Learned estimates of DFT results for possibly hypothetical materials.

## Sr4Sc2ZnCu2Pb (P4/mmm)
ML-GGA-PBEsol results
Young's modulus: 49.2 GPa

## AgCdSbF6 (P3)
ML-r2SCAN+U+rVV10 results
formation energy with spin-orbit coupling: -2.15 eV/atom

## Na2La7Mg7Ni14P15 (P1)
ML-r²SCAN results
transverse sound speed: 3.14 km/s

## CaCuSn3O8 (calcium copper tin oxide) (P1)
ML-r²SCAN results
reflectance below the gap: 0.125

## Ca2InGa6Si (calcium indium gallium silicide) (P21/m)
ML-r²SCAN results
cohesive energy: 3.17 eV/atom

## Nb-Ni-Ir compound NbNiIr2 (P4/mmm)
ML-r²SCAN results
least unscreened plasma energy over polarisations: 3.94 eV

## BiTeCl (bismuth tellurochloride) (Pnma)
ML-r2SCAN+rVV10 and r2SCAN results
electron polaron binding: 24 meV

## Ti5Sr2Mo2 (C2/m)
ML-r²SCAN results
elastic constant (C66): 23.4 GPa

## Cr(SO4)F (C2/c)
ML-r2SCAN+U results
distance to the next valence band of its spin: 0.021 eV

## Y2MnIr3Si4 (yttrium manganese iridium silicide) (P-4m2)
ML-r²SCAN results
largest spin moment within a sphere: 3.31 μB

## Y-Zn-In compound Y2Zn3In (Fmmm)
ML-r²SCAN results
lowest plasmon: 12.9 eV

## hexagonal gallium nitride (11-20)/tetragonal strontium tungstate (001) stack
ML-r2SCAN+rVV10 results
shortest distance across: 1.94 Å

## CsNa2CrH6 (cesium sodium chromium hydride) (Pnnm)
ML-r2SCAN shifted to the HSE06 gap results
birefringence at 589 nm: 0.0116

## YCu5 on c-BN(110)
ML-r2SCAN with HSE06 band edges results
remark: this method failed a lab check
hole barrier: 3.27 eV

## Mn3CrO4 (manganese chromium oxide) (Cmmm)
ML-r2SCAN+U results
Curie Weiss temperature: -317 K

## CaZn2Co3Bi3S4O8 (P-1)
ML-r2SCAN shifted to the HSE06 gap results
birefringence at 589 nm: 0.42

## Hf-V-Pd compound Hf3V2Pd (Cmmm)
ML-r²SCAN results
Poisson ratio: 0.321

## Fe-Co-Ir compound Fe4CoIr7 (P-3m1)
ML-r²SCAN results
reflectance (450 nm): 66.0 %

## Ti2CSi (R-3m)
ML-r²SCAN results
mean interband ε2 from 800 to 2500 nm: 25.2

## Na2MnF6 (P-3)
ML-r2SCAN+U results
vibrational free energy (200 K): 39.3 meV/atom

## AgZnTaS4 (silver zinc tantalum sulfide) (Imma)
ML-r²SCAN results
Debye temperature: 251 K

## RbSrICl2 (P2/m)
ML-r2SCAN+rVV10 results
universal anisotropy index: 2.29

## Y2MgSe4 spinel, I_Se defect, in the growth that favours it most
ML-r2SCAN+rVV10 with HSE06 band edges results
remark: further charges may be stable
formation energy with Fermi level at valence band top (charge +1): -1.36 eV

## HgBeTe2 (P-4m2)
ML-r2SCAN+rVV10 results
hole mass (in the ab plane): 0.36 m_e

## Sc2AlGeP2Pd6 (P-6m2)
ML-r²SCAN results
volume: 15.8 Å³ per atom

## MgNi2O3 (Immm)
ML-r²SCAN results
lead of parallel spins over the best other order: -112 meV per magnetic atom

## Ti-Ta compound Ti3Ta (Cmcm)
ML-r²SCAN results
sunlight absorbed by an opaque piece: 39.4 %

## Sr5Ga6O14 (strontium gallium oxide) (P21/c), Y_Sr defect
ML-HSE results
remark: further charges may be stable
transition level below conduction band (+1/0): 0.00 eV

## Ba8Ta3Bi4AsO24 (Fm-3m)
ML-r²SCAN results
hole polaron binding: 168 meV

## Sc3NiPdAuNb3 (P-6)
ML-r²SCAN results
least unscreened plasma energy over polarisations: 2.12 eV

## TlAgPbCl4 (thallium silver lead chloride) (Imma)
ML-r2SCAN+U shifted to the HSE06 gap results
Abbe number: 18.8

## Zr-Mo-Ti compound ZrMoTi4 (R3m)
ML-r²SCAN results
rms Fermi velocity: 2.10 ×10⁵ m/s